ML-RPBE gives La$_{2}$Ga$_{2}$Ge$_{3}$Pd(111) [F$\bar{4}$3m] an E$_{ads}$(H) from RPBE of -0.1 eV.
an ML model of the study of adsorption in HSE06+D4 (starting from r2SCAN's structures) predicts that BaRh$_{3}$Cu$_{2}$(0001) [P6/mmm] has a HSE06-D4 adsorption energy of CO of -2.9 eV.
ML-RPBE predicts that Zn$_{8}$H$_{3}$Au$_{4}$(111) [Pm$\bar{3}$m] has a DFT-RPBE COOH adsorption energy of -0.2 eV.
an ML model of the study of adsorption in HSE06 (starting from r2SCAN+rVV10's structures) predicts that La$_{4}$Y$_{2}$Ga$_{9}$Ge$_{3}$(010) [Fmmm] has a CO adsorption energy (HSE06) of -1.3 eV.
an ML model of the study of adsorption in HSE06+D4 (starting from r2SCAN's structures) gives ScZrFeCo(001) [P4mm] a HSE06-D4 adsorption energy of OH of -2.3 eV.
ML-RPBE predicts that Mg$_{2}$PdCu$_{2}$(0001) [R$\bar{3}$m] has an E$_{ads}$(H) from RPBE of -0.2 eV.
ML-RPBE gives Zr$_{5}$Co$_{18}$Ge$_{30}$Rh$_{12}$(021) [Cmmm] an E$_{ads}$(O) from RPBE of -0.5 eV.
an ML model of the study of adsorption in HSE06+D4 (starting from r2SCAN's structures) predicts that LaSi$_{3}$N$_{5}$(001) [P2$_{1}$2$_{1}$2$_{1}$] has a H adsorption energy (HSE06+D4) of -0.5 eV.